Approximate values from a learned model for real and hypothetical materials

[ML-r²SCAN] amorphous Al2O3 covered by TaV (remark: a learned potential made the glass): unrelaxed work of separation = 3.13 J m-2
[ML-r²SCAN] amorphous Al2O3 covered by Pt3Si, with 7 interfacial O atoms per nm² (remark: a learned potential made the glass): unrelaxed work of separation = 2.62 J m-2
[ML-r²SCAN] amorphous Al2O3 covered by crystalline Al3Ti, with 2 interfacial O atoms per nm² (remark: a learned potential made the glass): unrelaxed work of separation = 1.90 J m-2
[ML-r²SCAN] amorphous HfO2 covered by Fe3Cd (remark: a learned potential made the glass): unrelaxed work of separation = 0.75 J m-2
[ML-r²SCAN] TaNb on amorphous ZrO2 with 4.5 O/nm² between them (remark: a learned potential made the glass): unrelaxed work of separation = 3.51 J m-2
[ML-r²SCAN] amorphous Al2O3 covered by W3Si (remark: a learned potential made the glass): unrelaxed work of separation = 1.56 J m-2
[ML-r²SCAN] Co3Os on amorphous SiO2 (remark: a learned potential made the glass): unrelaxed work of separation = 0.96 J m-2
[ML-r²SCAN] crystalline AgNb on amorphous HfSiO4 with 7 O/nm² between them (remark: a learned potential made the glass): unrelaxed work of separation = 1.84 J m-2
[ML-r²SCAN] amorphous ZrO2 covered by BiTi (remark: a learned potential made the glass): unrelaxed work of separation = 1.41 J m-2
[ML-r²SCAN] Hf3Sb on amorphous SiO2 (remark: a learned potential made the glass): unrelaxed work of separation = 1.18 J m-2
[ML-r²SCAN] amorphous HfO2 covered by Mo3Ni (remark: a learned potential made the glass): unrelaxed work of separation = 2.60 J m-2
[ML-r²SCAN] amorphous HfO2 covered by crystalline RuN (remark: a learned potential made the glass): unrelaxed work of separation = 1.84 J m-2